Surrogate-model predictions

{"compound": "Pnma Nb₂C(011)/Pm3̄m NdCd(110) interface", "method": "surrogate r²SCAN+rVV10", "work of separation [J/m²]": 2.5}
{"compound": "I4/mcm Zr2Si(101) on P6/mmm YCu5(10-10)", "method": "surrogate r²SCAN+rVV10", "work of separation [J/m²]": 3}
{"compound": "Al₃Sc(111) on top of NbC(001)", "method": "surrogate r²SCAN+rVV10", "remark": "this method has passed no lab check, and failed one on pairs that react", "work of separation [J/m²]": 2.1}
{"compound": "Pm-3m SrMg(100) on Pm-3m MgAu(100)", "method": "surrogate r²SCAN+rVV10", "work of separation [J/m²]": 2.4}
{"compound": "Pmmn Cu₃Sn(001)/P2₁/c Pd₇Se₂(001) interface", "method": "surrogate r²SCAN+rVV10", "work of separation [J/m²]": 2.5}
{"compound": "Pnma Ni₂Si(001)/P3̄m1 BaMg₂Sb₂(101̄1) interface", "method": "surrogate r²SCAN+rVV10", "remark": "this method failed a lab check: work of separation", "work of separation [J/m²]": 1.5}
{"compound": "Fm3̄m ZrC(100)/I4̄2m Cu₂WS₄(001) interface", "method": "surrogate r²SCAN+rVV10", "remark": "this method failed a lab check: work of separation", "work of separation [J/m²]": 0.5}
{"compound": "Pm3̄m NdZn(100)/Pnma SrRuO₃(010) interface", "method": "surrogate r²SCAN+rVV10", "work of separation [J/m²]": 4.8}
{"compound": "P6̄m2 TaN(101̄1)/I4/m Zr₅Te₄(110) interface", "method": "surrogate r²SCAN+rVV10", "work of separation [J/m²]": 2.4}
{"compound": "Ccce AuSn₄(010)/Fm3̄m SrTe(100) interface", "method": "surrogate r²SCAN+rVV10", "remark": "this method failed a lab check: work of separation", "work of separation [J/m²]": 0.5}
{"compound": "P6₃/mmc AlTi₄N₃(0001)/Im3̄m V(110) interface", "method": "surrogate r²SCAN+rVV10", "work of separation [J/m²]": 5}
{"compound": "Fd-3m LiGa(111) on Fm-3m CaTe(100)", "method": "surrogate r²SCAN+rVV10", "remark": "this method failed a lab check: work of separation", "work of separation [J/m²]": 0.4}
{"compound": "Fm-3m Pd(111) on Fd-3m Ca2Ta2O7(100)", "method": "surrogate r²SCAN+rVV10", "remark": "this method failed a lab check: work of separation", "work of separation [J/m²]": 1}
{"compound": "P6/mmm NbAu₂(101̄1)/Cmcm ZrGe₂(010) interface", "method": "surrogate r²SCAN+rVV10", "work of separation [J/m²]": 3.1}
{"compound": "P63mc Ru7B3(11-20) on P6422 TaSi2(10-10)", "method": "surrogate r²SCAN+rVV10", "work of separation [J/m²]": 5.2}
{"compound": "P6₃/mmc ScTe(101̄1)/I4/mmm ZrH₂(112) interface", "method": "surrogate r²SCAN+rVV10", "work of separation [J/m²]": 1.6}
{"compound": "Fm3̄m NdTe(100)/Fd3̄m LuIr₂(110) interface", "method": "surrogate r²SCAN+rVV10", "work of separation [J/m²]": 2.5}
{"compound": "Fd3̄m Ge(100)/P4/mmm K₂PtCl₄(111) interface", "method": "surrogate r²SCAN+rVV10", "work of separation [J/m²]": 0.4}
{"compound": "Au(111) on top of Ta₂Si(101)", "method": "surrogate r²SCAN+rVV10", "remark": "this method has passed no lab check, and failed one on pairs that react", "work of separation [J/m²]": 3}
{"compound": "I4/m Ba₂CaWO₆(112)/Pnma LaYO₃(100) interface", "method": "surrogate r²SCAN+rVV10", "work of separation [J/m²]": 2.3}
{"compound": "P6/mmm YSi₂(112̄0)/I4/mmm Sr₄P₂O(001) interface", "method": "surrogate r²SCAN+rVV10", "remark": "this method failed a lab check: work of separation", "work of separation [J/m²]": 0.7}
{"compound": "Pm-3m ErMg(110) on C2/m Lu2Si2O7(110)", "method": "surrogate r²SCAN+rVV10", "remark": "this method failed a lab check: work of separation", "work of separation [J/m²]": 1.3}
{"compound": "C2/m Ni₃Sn₄(001)/P4₂/ncm AuBr(001) interface", "method": "surrogate r²SCAN+rVV10", "remark": "this method failed a lab check: work of separation", "work of separation [J/m²]": 0.4}
{"compound": "AgMg(110) on KCl(001) (rock salt structure)", "method": "surrogate r²SCAN+rVV10", "remark": "this method failed a lab check: a work of adhesion's change between two substrates", "work of separation [J/m²]": 0.3}